{"formula": "Mn4CuLi23Cl32", "sg": "#12", "xc": "ML-r²SCAN+U", "E(lowest non-FM order) − E(FM) [meV per magnetic atom]": 0}
{"formula": "Cr2FeCa2Ge3O13", "sg": "#11", "xc": "ML-r²SCAN+U", "energy offset ΔE to the next same-spin valence band [eV]": 0.003}
{"formula": "Zn2Co2La3", "sg": "#12", "case": "(001) face", "xc": "ML-r2SCAN meta-GGA", "mean in-plane tensile surface stress [N/m]": 0.56}
{"formula": "Tl2BaF11", "sg": "#140", "xc": "ML-r2SCAN meta-GGA", "Debye temperature [K]": 211}